# Estimates from a network trained on simulations for materials that may not exist (not calculations)

triclinic B$_8$H$_{14}$N$_4$O (P$\bar{1}$) by ML-r²SCAN+rVV10 shifted to the HSE06 gap => predicted onset above band gap 0.089 eV
Au(110) [Fm$\bar{3}$m] on a FeSe$_2$(010) [Pnnm] substrate by ML-r²SCAN+rVV10 => interface dipole 0.11 eV